Neural-network predictions for real and hypothetical materials (not calculations):

ML-r2SCAN+rVV10 run on amorphous Si73Ir27 oxynitride with 22% N (remark: a learned potential made the glass) finished: Young's modulus (Y) = 99 GPa